Estimates, from a fitted model

# ML-estimated Young modulus [GPa]; ML-estimated mean atomic volume [Å³]; ML-estimated thermal conductivity [W/(m K)]; ML-estimated bulk modulus [GPa]
Re2GaYN (space group Cmcm): 243, 15.2, 11, 188
NbTiZrN: 219, 15.1, 24, 172
EuSm4RbO8: 145, 15.8, 2.3, 115
Nd6SbO2: 89, 25, 5.0, 74
Cr2CaSi2: 137, 17.1, 7.0, 84
V0.89Al0.11: 155, 14.0, 10, 161
ZnLaBN: 164, 14.7, 14, 116
Ti0.7Zr0.3B2: 554, 9.1, 100, 242
PbLa2Hf3O10: 196, 14.2, 1.5, 147
Li8C5Se2: 78, 12.5, 5.1, 41.7
Ti0.374Zr0.066Nb0.48Pt0.08C: 438, 10.9, 18, 277
La0.62Nd0.38: 39.0, 36, 10, 29.7
Sr0.83La0.17B6: 278, 10.6, 17, 163
TiSc2: 83, 22, 14, 67
HfAs1.9Rh1.84S0.1: 167, 16.1, 9, 167
NbSm3O7 (space group Fm-3m): 187, 13.9, 1.0, 133